Formula, Space group, Theory, B/G
Dy2Be2SiTe7, "P-42_1m, no. 113", ML-r2SCAN meta-GGA, 1.8